Machine-learning estimates, not calculations

1. zinc-blende ZnS [F-43m], Al on Zn's site next to interstitial Mn: surrogate hybrid DFT (HSE06) binding energy (neutral pair from neutral constituents, energy cost of separating the pair) 0.89 eV
2. MgO, P–Co complex (P_Mg–Coᵢ): ML-hybrid DFT (HSE06) binding energy (P_Mg¹⁻ + Coᵢ¹⁻ ⇌ (P_Mg–Coᵢ)²⁻, energy cost of separating the pair) 2.69 eV
3. Si, Ag–C complex (Ag_Si–C_Si): surrogate hybrid DFT (HSE06) binding energy (Ag_Si¹⁻ + C_Si⁰ ⇌ (Ag_Si–C_Si)¹⁻, energy cost of separating the pair) 0.91 eV
4. wurtzite GaN [P63mc], interstitial Ga next to interstitial Li: ML-hybrid DFT (HSE06) binding energy (Gaᵢ¹⁺ + Liᵢ¹⁺ ⇌ (Gaᵢ–Liᵢ)²⁺, energy cost of separating the pair) -0.11 eV